the Sc-Rb-Sn compound Sc3RbSn (Pmmm, orthorhombic) was studied in ML-r²SCAN, where its rigidity modulus equals 20.3 GPa. Within ML-r2SCAN+rVV10, calcium scandium oxide (Ca2Sc2O5) (P4_2mc, tetragonal) is found to have a rigidity modulus of 56 GPa.